Crystal; Space group; Theory; Remark; Highest phonon wavenumber at q = 0 (without LO–TO splitting) [1/cm]
K2Al2SeS3; #5; ML-r2SCAN; without LO-TO splitting; 483
Lu2I5Cl; C2; ML-r2SCAN; without LO-TO splitting; 227
distrontium germanide; #62; ML-HSEsol; without LO-TO splitting; 166
Ca2AlGaSb2O2; P63; ML-r2SCAN; without LO-TO splitting; 672
Gd3SiO5N; #36; ML-r2SCAN; without LO-TO splitting; 967
TlIr2O6; P-31m; ML-r2SCAN; without LO-TO splitting; 632
Cu3CdSbS5; #194; ML-r2SCAN+rVV10; without LO-TO splitting; 355
AgTlHgSnTe4; #82; ML-r2SCAN+rVV10; without LO-TO splitting; 173